1. interface of In0.125Al0.875As0.625P0.375 with Hg0.1875Cd0.8125Se grown on GaAs(001): ML-HSE06 + SOC (remark: this method failed a lab check) ΔEv (first layer relative to the second layer) -0.1 eV
2. Rh6IrZn (space group C2/m, monoclinic): ML-DFT (r2SCAN) estimated electronic band gap 0.0 eV